Properties predicted by machine learning for real and hypothetical materials

Crystal, Symmetry, Functional, Debye temperature from the first moment of the phonon density of states [K]
orthorhombic Cu3Be3Rb3Se4O2, Cmme, ML-r2SCAN+rVV10, 456